Estimates, from a fitted model

# ML-estimated fundamental band gap [electronvolts]; ML-estimated volume per atom [Å³]
Cs2Sn3Sb2S2.5Se7.5: 1.78 31.4
VTbTe2O8: 2.58 13.81
Mg0.96Cd0.04SnO2: 2.65 15.31
V2Ge0.29Sn0.71O6: 1.34 10.41
CeV2SbSe0.32O7.68: 1.96 14.11
Pb4Bi4Al2S13: 1.19 25.0
ZnBe2K4Ge2P6: 1.83 22.6
InHS0.25O1.75: 3.07 11.17
CdCe2S4: 2.22 25.2
CuTl3SrSb: 0.27 27.4
Tb0.8Sm0.2TaTiO6: 3.55 12.28
Bi2As2Se3S3: 1.13 24.8
R3 Cd3Rb6As4S12: 2.62 28.7
Ba3Ni4P2Ir2O16: 1.91 12.83
YbGe0.5Sb1.5S4: 1.39 23.8
I0.2Cl0.8: 2.50 30.1
KNi2Co3O7: 1.34 11.38
Cu1.7Ag0.3ZnSnSe4: 1.00 23.4
Ga2SrGeSe6: 2.31 25.8
AlSiAgS4: 3.63 21.4
Tl4Pb0.99Sr0.01Se3: 0.35 29.0
In2S2Se: 1.98 25.8
PdSnFe2Na2S8: 0.96 21.8
Mn3P3MgO12: 5.05 11.70